cubic ordered Hf0.5Zr1.5C (P4_332), (110) slab / ML-DFT (r2SCAN) / surface energy σ: 2.2 J/m2
amorphous Sc0.9Ti0.1O1.55 deposited on Si3Ge / ML-r²SCAN with hybrid band edges (remark: a learned potential made the glass; this method failed a lab check) / E_c(insulator) - E_c(semiconductor): 1.6 eV
amorphous B34.8Al3.2La2O60 / ML-r²SCAN with HSE06's shift (remark: a learned potential made the glass; this method failed a lab check) / predicted Tauc gap: 7.2 eV
tetragonal NbPt4Mg3 (I-4m2) / ML-DFT (r2SCAN) / bulk elastic modulus: 160 GPa